crystal  symmetry  theory  bulk resistivity at room temperature [μΩ cm]
MgPdBi  #216  ML-PBEsol+SOC  12.4
Zn₃Al  #221  ML-r2SCAN  4.9
ScPt3  Pm-3m  ML-PBEsol+SOC  16.2
Pt₁₅WSe₁₆  #42  ML-r2SCAN  55
Be₃Co₇GePt₃W₃  #194  ML-r2SCAN  57
Ir₃Pt  #166  ML-PBEsol  7.6
MnCoCu4Pd2  Cm  ML-r2SCAN  7.6
Zr10VBi5  I422  ML-r2SCAN  126